| Crystal | Space group | Case | Functional | Remark | Result |
|---|---|---|---|---|---|
| monolayer BiOI on Y(10-10) | - | - | ML-r2SCAN+rVV10 | - | unrelaxed work of adhesion 1.3 J/m2 |
| FeSi-type RhSi (001)–Pt (001) interface | - | - | ML-r2SCAN+rVV10 | this method failed a lab check | work of separation W_sep 4.2 J/m2 |
| Mg1 S1 | Fm-3m | N_S defect | ML-r2SCAN with HSE06 band edges | further charges may be stable | (1−/0) level relative to the valence band maximum 0.8 eV |
| Pd | - | dilute Ta impurity | ML-DFT-r2SCAN | - | solution enthalpy referenced to the pure solute element -2.9 eV |
| Fe89B6Si5 metallic glass | - | - | ML-DFT-r2SCAN | a learned potential made the glass | density (d) 7.4 g/cm^3 |
| orthorhombic Gd2Mo3O12 | - | (001) face, from the bulk band edges | ML-DFT-r2SCAN | - | valence band maximum below the vacuum level 9.0 eV |
| Li3 Sb2 Te6 Y1 | C2/m | - | ML-DFT-HSE06 | - | estimated electronic band gap 1.5 eV |
| interface of In0.0625Al0.9375As0.4375P0.5625 with Mg0.9375Hg0.0625S on a (001) GaAs substrate | - | - | ML-HSE06 + spin-orbit coupling | this method failed a lab check | conduction-band offset (Hg0.0625Mg0.9375S minus In0.0625Al0.9375As0.4375P0.5625) 0.1 eV |
| Ca1 Mo2 O11 Se2 | P-1 | - | ML-r2SCAN+rVV10 | - | estimated electronic band gap 2.7 eV |
| O2 Sn1 | P42/mnm | Ge_Sn defect | ML-DFT-r2SCAN | further charges may be stable | (1−/0) level relative to the valence band maximum 3.6 eV |
| amorphous 84.4SiO2-8.1B2O3-7.5Al2O3 (mol%) | - | - | ML-r2SCAN+rVV10 | a learned potential made the glass | density (d) 2.2 g/cm^3 |
| Ba3 Ga1 O1 | Pm-3m | - | ML-r2SCAN+rVV10 | - | plasma energy ħω_p 2.7 eV |
| PdGeO4 | I41/amd | (100) surface, from the bulk band edges | ML-DFT-HSE06 | - | valence band maximum below the vacuum level 8.9 eV |
| Mo1 Ni2 O4 | Fd-3m | - | ML-r2SCAN+U | - | heat of formation -1.4 eV atom⁻¹ |
| S8 Ti5 | Pm | - | ML-DFT-r2SCAN | - | bulk elastic modulus 64 GPa |
| As8 Ca4 Sr1 | P63/mmc | - | ML-DFT-HSE06 | - | ion-clamped dielectric constant 9 |
| double perovskite Ca3WO6 (10-1) covered by thortveitite-type In2Si2O7 (110) | - | - | ML-r2SCAN+rVV10 with HSE06 band edges | - | valence-band offset (In2Si2O7 minus Ca3WO6) -0.6 eV |
| Br6 Cl2 O9 S3 Se8 | I-4 | N_O defect | ML-DFT-HSE06 | further charges may be stable | (1−/0) level relative to the valence band maximum 1.1 eV |
| Au3 Bi2 Na3 | R-3m | - | ML-DFT-HSE06 | - | estimated electronic band gap 0.1 eV |
| tetragonal Ga2AsP (100) [zincblende (110)] covered by cubic Mg2Si (110) | - | - | ML-r2SCAN+rVV10 with HSE06 band edges | - | valence-band offset (Mg2Si minus Ga2AsP) 0.4 eV |
| Nd2NiTe4 | Cmce | - | ML-r2SCAN+U | without LO-TO splitting | highest Γ-point phonon frequency 195 1/cm |
| amorphous 46La2O3-15.3Y2O3-29ZrO2-9.7SiO2 (mol%) | - | - | ML-r2SCAN with HSE06's shift | a learned potential made the glass; this method failed a lab check | estimated optical band gap E_g from the Tauc plot 5.2 eV |
| C1 Sn1 Zr2 | P63/mmc | - | ML-DFT-r2SCAN | - | electron-phonon resistivity at 300 K 17 μΩ cm |
| monolayer ZrS3 contacted by Ti3C2Cl2 | - | - | ML-r2SCAN+rVV10 with HSE06 band edges | this method failed a lab check | φ_Bn 0.2 eV |
| O6 Pb3 W1 | R-3 | neutral V_O defect, oxygen-rich environment | ML-r2SCAN+U | - | energy of formation 3.9 eV |
| K-terminated cubic perovskite-type KMgF3 (001)–Mo (110) interface | - | - | ML-r2SCAN+rVV10 with HSE06 band edges | - | φ_Bn 5.2 eV |
| ThTaN3 | Cmcm | - | ML-DFT-r2SCAN | - | bulk elastic modulus 237 GPa |
| Ca6 Mo2 Ni2 O20 Zr3 | P42nm | - | ML-DFT-r2SCAN | - | bulk elastic modulus 150 GPa |
| Ag8 Be4 Ge1 Hf3 S16 | I-4 | - | ML-r2SCAN, quasi-harmonic to first order | - | mean linear thermal expansion coefficient at 300 K from r2SCAN 6 ×10⁻⁶ K⁻¹ |
| In4 Ir15 Zr1 | P4/mmm | - | ML-DFT-r2SCAN | - | plasma energy ħω_p 4.0 eV |
| interface of GaSb0.375As0.625 with Sn0.0625Ge0.9375 on a (001) GaSb substrate | - | - | ML-HSE06 + spin-orbit coupling | this method failed a lab check | conduction-band offset (Ge0.9375Sn0.0625 minus GaAs0.625Sb0.375) -0.3 eV |
| P63/mmc La(0001) on F-43m InP(111)B | - | - | ML-r2SCAN+rVV10 with HSE06 band edges | this method failed a lab check | φ_Bn 0.3 eV |